# Machine-learning estimates (not calculations)

Q: What does ML-r²SCAN give for orthorhombic Nb2B3 [Cmcm]?
A: The elastic shear modulus is 219 GPa.

Q: What does ML-r²SCAN give for monoclinic ZnBi2As2PbO10 [C2/m] (temperature: 300)?
A: The Tr(κ_L)/3 of the isotopically pure material at 300 K (BTE, r2SCAN functional) is 0.99 W m⁻¹ K⁻¹.

Task: estimate the ML-r²SCAN result for trigonal Mg12Ti6Zn10N3O23 [P3m1].
Answer: bulk modulus 169 GPa

Task: estimate the ML-r²SCAN result for Mg5Ga2 in contact with H-terminated diamond(111).
Answer: interfacial energy γ -0.24 J m⁻²

Task: estimate the ML-r²SCAN result for monoclinic BaNa6PaAuO8 [C2/c].
Answer: electron band mass 4.0 m_e

Q: What does ML-r²SCAN give for amorphous Ca58Ti27Fe15 (remark: a learned potential made the glass)?
A: The formation energy E_f is 0.20 eV/atom.

Q: What does ML-r²SCAN give for the (010) surface of Be2SiSe2Br4 [Ibam]?
A: The specific surface energy is 0.03 J m⁻².

Task: estimate the ML-r²SCAN+rVV10 with HSE06 band edges result for the cubic C(100)/tetragonal Ca4As2O(101) heterojunction.
Answer: band offset VBM(C) − VBM(Ca4As2O) -0.58 eV

Task: estimate the ML-r²SCAN result for hexagonal Mg2P [P-62m].
Answer: plasma energy 2.95 eV

Q: What does ML-r²SCAN+rVV10 give for non-crystalline Nb-Si (27 at.% Si, balance Nb) (remark: a learned potential made the glass)?
A: The modulus of elasticity is 165 GPa.

Task: estimate the ML-r²SCAN+U+rVV10 result for hexagonal Rb3Sc2Cl8 [P-6m2].
Answer: estimated band-gap energy 0.00 eV

Q: What does ML-r²SCAN give for tetragonal Zr2TiPt4Sb4 [I-42m]?
A: The static ε_r is 19.9.

Q: What does ML-RPBE give for a (100)-oriented surface of orthorhombic Y3Ag5Zn6 [Immm]?
A: The adsorption energy of atomic carbon at the GGA-RPBE level is 2.32 eV.

Q: What does ML-r²SCAN give for trigonal NiPd2In6 [P-31m]?
A: The plasma energy is 6.07 eV.

Task: estimate the ML-r²SCAN result for rhombohedral Gd15BiO24 [R3].
Answer: bulk modulus 136 GPa

Q: What does ML-r²SCAN+rVV10 give for hexagonal Te12H44Cl6N6O4 [P6_3]?
A: The electron band mass is 0.88 m_e.

Q: What does ML-r²SCAN+U and HSE06 give for monoclinic K2WF6 [C2/m]?
A: The high-frequency relative permittivity is 2.15.

Q: What does ML-r²SCAN+rVV10 give for monoclinic SrYBiSe4 [P2/m]?
A: The Tr(κ_L)/3 of the isotopically pure material at 300 K (BTE, r2SCAN functional) is 2.88 W m⁻¹ K⁻¹.

Task: estimate the ML-r²SCAN+rVV10 result for glassy silicon tantalum oxide (Si0.71Ta0.29O2.145) (remark: a learned potential made the glass).
Answer: dens. 3.80 g/cm^3

Task: estimate the ML-r²SCAN result for orthorhombic Mo2Co3Ir3 [Amm2].
Answer: elastic shear modulus 147 GPa

Task: estimate the ML-r²SCAN+rVV10 result for orthorhombic Nb3B4(001) on B27-TiB(101) (remark: this method failed a lab check).
Answer: interfacial work of separation 5.61 J m⁻²

Task: estimate the ML-HSE06 result for a missing tellurium atom in monoclinic Li2GeTe3 [Cc] (remark: further charges may be stable).
Answer: acceptor ionization energy (0/-1) 1.33 eV

Task: estimate the ML-r²SCAN+U result for rhombohedral Y2SnN [R-3m].
Answer: estimated band-gap energy 0.00 eV

Task: estimate the ML-r²SCAN result for the (110) surface of Nd8Sn2Ir15 [C2/c].
Answer: work function 3.31 eV

Task: estimate the ML-r²SCAN+rVV10 with HSE06 band edges result for stannite Ag2ZnSnS4(110) with a cubic TiN(100) overlayer (remark: this method failed a lab check).
Answer: electron injection barrier 0.26 eV

Q: What does ML-r²SCAN give for trigonal Ti8GaTePt6 [P3]?
A: The plasma energy is 1.79 eV.

Q: What does ML-r²SCAN with HSE06's shift give for glassy (Ti0.53Si0.26Zr0.21)O2 (remark: a learned potential made the glass; this method failed a lab check)?
A: The estimated optical band gap E_g from the Tauc plot is 4.29 eV.

Task: estimate the ML-r²SCAN+rVV10 result for NaRbCuCl6 [C2].
Answer: electron band mass 15.1 m_e

Q: What does ML-r²SCAN+rVV10 with HSE06 band edges give for an Au(111)/Sb2O3(100) (valentinite structure) stack?
A: The electron injection barrier is 1.55 eV.

Task: estimate the ML-r²SCAN+rVV10 result for triclinic C24H32CdN4O14S2 [P-1].
Answer: estimated band-gap energy 2.64 eV

Task: estimate the ML-r²SCAN result for orthorhombic Sc2RhP [Amm2].
Answer: estimated band-gap energy 0.00 eV

Q: What does ML-r²SCAN+rVV10 with HSE06 band edges give for the CoSi2(111)/single-layer α-In2Se3 (octahedral In down) junction (remark: this method failed a lab check)?
A: The electron injection barrier is -0.38 eV.